Estimated by a model fitted to DFT

monoclinic HfO2 (space group P21/c), nearest-neighbour configuration of a single Te atom replacing O and the Hf vacancy
functional: ML-predicted HSE06
binding energy for all-neutral constituents: 6.75 eV

3C-SiC (space group F-43m), In_C substitutional defect immediately neighbouring a single Ba atom replacing C
functional: ML-estimated HSE06
binding energy for all-neutral constituents: 1.42 eV

bixbyite In2O3, complex of substitutional Si on the In sublattice and a Si atom occupying an O site
functional: estimated HSE06
equilibrium binding energy at mid-gap: 0.77 eV

alpha-Al2O3 (space group R-3c), nearest-neighbour pair of an extra Fe atom between lattice sites and La at a site normally held by Al
functional: ML-estimated HSE06
binding energy for E_F pinned at mid-gap: 0.26 eV